Estimated by a model fitted to DFT

| Crystal | Theory | Remark | Work of separation [J/m²] |
|---|---|---|---|
| rhombohedral MoS<sub>2</sub> (0001) with a Be (0001) overlayer | surrogate r2SCAN+rVV10 | this method failed a lab check: work of separation | 0.32 |
| TiH<sub>2</sub> (101) with a VNi<sub>3</sub> (101) overlayer | surrogate r2SCAN+rVV10 | - | 3.43 |